Ba2Ir4PdGa3 (space group P-4m2) was studied in ML-r2SCAN meta-GGA, where its reflectance (650 nm) equals 54.7 %. Mg₂Ta₂GeSi (space group R3̄) was studied in ML-r2SCAN meta-GGA, where its reflectance (650 nm) equals 50.9 %. Eu4OCl2 (space group R-3m) was studied in ML-r²SCAN+rVV10, where its reflectance (650 nm) equals 30.2 %. Within ML-r2SCAN meta-GGA, ScIr₂In₄ (space group R3̄m) is found to have a reflectance (650 nm) of 54.2 %. TaMn₂Si₄ (space group Immm) was studied in ML-r2SCAN meta-GGA, where its reflectance (650 nm) equals 48.6 %. NdCuPd (space group P6₃/mmc) was studied in ML-r2SCAN meta-GGA, where its reflectance (650 nm) equals 52.2 %. Y6Sn2SbS3 (space group C2/m) was studied in ML-r²SCAN+rVV10, where its reflectance (650 nm) equals 38.6 %. Sr2SbO2Se2 (space group C2/m) was studied in ML-r2SCAN meta-GGA, where its reflectance (650 nm) equals 23.5 %.